Machine-learning estimates, not calculations

According to surrogate HSE06, the V_O-V_O pair in periclase (MgO) (remark: shallow levels aren't counted) has a thermodynamic charge transition level (+4/+3) from the valence band of 1.9 eV. At the ML-estimated HSE06 level, a complex of B on the Hf site and a Ti_Hf substitution in HfZrO4 (Pc) (an ordered alloy) (remark: shallow levels aren't counted) shows a transition level for +1/0 relative to the VBM of 0.82 eV.